Surrogate-model predictions

When a TiSi2 (010) [Cmcm]/scheelite CaWO4 (112) junction is calculated with ML-r²SCAN+rVV10 (remark: this method failed a lab check: work of separation), the work of separation is 1.5 J/m2.
We ran ML-r²SCAN+rVV10 on Pnma NiGe(001) on P4/nmm SnO(001) (remark: this method failed a lab check: work of separation) and found that its work of separation is 0.7 J/m2.